Machine-learning estimates, not calculations

Task: estimate the estimated HSE06 result for Nb on the Hf site next to a Cu_i interstitial in monoclinic HfO2 [P21/c].
Answer: neutral binding energy 1.23 eV